Surrogate-model predictions

At the estimated r²SCAN level, migration of the N interstitial in cuprite Cu₂O (q = +3) shows a migration barrier of 0.76 eV.